Calculated results with some random noise added

When the F_O-H_i complex in wurtzite ZnO is calculated with approximate HSE06, the complex binding energy with E_F at the conduction band's bottom is -0.31 eV.

When the In_Ge substitutional defect and the In-on-Ge substitution on neighbouring sites in diamond-cubic Ge [Fd-3m] is calculated with approximate HSE06, the association energy for In_Ge(-1) + In_Ge(-1) + h⁺ → In_Ge–In_Ge(-1) is -0.3 eV.

We ran approximate HSE06 on the B_Si substitutional defect and the Cu interstitial on neighbouring sites in alpha-quartz SiO2 [P3221] (remark: the host may rearrange around B_Si–Cu_i(-2); the host may rearrange around Cu_i(-1)) and found that its binding energy for B_Si(-1) + Cu_i(-1) → B_Si–Cu_i(-2) is 0.21 eV.

We ran approximate HSE06 on substitutional Zr on the Hf sublattice beside Sr on the Hf site in ferroelectric orthorhombic HfO2 (remark: the host may rearrange around Sr_Hf–Zr_Hf(+2); the host may rearrange around Sr_Hf(+2)) and found that its charge-conserving binding energy for Sr_Hf(+2) + Zr_Hf(0) → Sr_Hf–Zr_Hf(+2) is 0.35 eV.

We ran approximate HSE06 on an indium vacancy beside tin at an indium site in InGaZnO4 [P2/m] (an ordered alloy) (remark: Sn_In–v_In(+2) can rearrange into a lower defect; the host may rearrange around Sn_In–v_In(+2); a lower state of Sn_In–v_In(+2) may be missing; the host may rearrange around v_In(0)) and found that its binding energy (positive if they attract) (Sn_In(+1) + v_In(0) + h⁺ → Sn_In–v_In(+2)) is 0.85 eV.

When the 1NN complex of O on the C sublattice with Mg at a site normally held by C in C [Fd-3m] is calculated with approximate HSE06, the binding energy with pair and constituents neutral is 5.4 eV.

When the nearest-neighbour pair of a single Zn atom replacing Al and N occupying one O site in corundum (Al2O3) is calculated with approximate HSE06, the defect-pair binding energy for N_O(+1) + Zn_Al(-1) → N_O–Zn_Al(0) is 0.84 eV.

When the Mg_Ga substitutional defect in the first coordination shell of a vacant P site in zinc-blende GaP is calculated with approximate HSE06 (remark: v_P can rearrange into a lower defect), the pair binding energy for a Fermi level at mid-gap is 0.86 eV.

When a nearest-neighbor pair of a V_Hf vacancy and P replacing a Si atom in HfSiO4 [I41/amd] is calculated with approximate HSE06 (remark: P_Si–v_Hf(-5) may not be converged; P_Si–v_Hf can rearrange into a lower defect; v_Hf(-4) may not be converged), the binding energy (positive if they attract) (P_Si(-1) + v_Hf(-4) → P_Si–v_Hf(-5)) is 0.42 eV.

When a vacancy on the Sb site paired with a H_i interstitial in zinc-blende GaSb is calculated with approximate HSE06 (remark: v_Sb–H_i can rearrange into a lower defect; v_Sb(-1) can rearrange into a lower defect; v_Sb can rearrange into a lower defect), the association energy for v_Sb(-1) + H_i(+1) → v_Sb–H_i(0) is 1.64 eV.

When the Hf_Si-V_N complex in β-Si3N4 is calculated with approximate HSE06, the binding energy of the complex formed via Hf_Si(-1) + v_N(-1) → Hf_Si–v_N(-2) is 2.27 eV.

We ran approximate HSE06 on the nearest-neighbour configuration of the Si monovacancy and B substituting for Si in 3C-SiC [F-43m] (remark: B_Si–v_Si can rearrange into a lower defect; v_Si can rearrange into a lower defect) and found that its complex binding energy with E_F at the conduction band's bottom is -0.42 eV.

When the 1NN complex of substitutional Ta on the Sn site with Sb at a site normally held by Sn in rutile SnO2 [P42/mnm] is calculated with approximate HSE06, the binding energy (positive if they attract) (between neutral defects) is -0.72 eV.

We ran approximate HSE06 on the C_O-Zr_Ga complex in β-Ga2O3 and found that its binding energy (positive if they attract) (C_O(0) + Zr_Ga(+1) → C_O–Zr_Ga(+1)) is -0.35 eV.

We ran approximate HSE06 on Ti on Hf's site next to interstitial H in HfZrO4 [Pc] (an ordered alloy) and found that its binding energy (positive if they attract) (Ti_Hf(+1) + H_i(+1) → Ti_Hf–H_i(+2)) is 0.47 eV.

We ran approximate HSE06 on a single P vacancy adjacent to substitutional Cd on the In site in zinc-blende InP and found that its charge-conserving binding energy for Cd_In(-1) + v_P(+1) → Cd_In–v_P(0) is 1.1 eV.

When Si on Ge's site next to a vacancy of Ge in rutile GeO2 [P42/mnm] is calculated with approximate HSE06 (remark: Si_Ge–v_Ge can rearrange into a lower defect; v_Ge can rearrange into a lower defect), the pair binding energy at total charge -2 is 0.24 eV.

We ran approximate HSE06 on interstitial fluorine beside a F_i interstitial in zinc-blende SiGe (an ordered alloy) (remark: F_i–F_i(0) can rearrange into a lower defect; F_i can rearrange into a lower defect) and found that its binding energy evaluated at mid-gap is 0.94 eV.

We ran approximate HSE06 on the V_N-V_Si complex in orthorhombic Si2N2O (remark: v_N–v_Si(-1) can rearrange into a lower defect; v_N–v_Si can rearrange into a lower defect; v_N can rearrange into a lower defect; the host may rearrange around v_Si(-2); v_Si can rearrange into a lower defect) and found that its binding energy (positive if they attract) (v_N(+1) + v_Si(-2) → v_N–v_Si(-1)) is 5.11 eV.

We ran approximate HSE06 on Mg substituting for Ga with substitutional Ca on the Ga site as its nearest neighbour in wurtzite GaN and found that its binding energy (attraction positive) for Ca_Ga(0) + Mg_Ga(0) → Ca_Ga–Mg_Ga(0) is 0.08 eV.

When the Li_Be-V_O pair in wurtzite BeO [P63mc] is calculated with approximate HSE06, the neutral complex dissociation energy is 4.56 eV.

When a complex of F replacing an O atom and a H interstitial in cubic Sc2O3 [Ia-3] is calculated with approximate HSE06, the binding energy for all-neutral constituents is 3.46 eV.

When a nearest-neighbor pair of Al at a B site and an Al_B substitution in h-BN [P63/mmc] is calculated with approximate HSE06 (remark: Al_B–Al_B(0) has rearranged away from the named sites), the binding energy of the pair in charge state 0 is 0.62 eV.

When a complex of substitutional yttrium on the tin sublattice and the oxygen vacancy in alpha-SnO is calculated with approximate HSE06 (remark: Y_Sn–v_O(+3) has rearranged away from the named sites), the binding energy (positive if they attract) (Fermi level at the valence band's top) is -0.33 eV.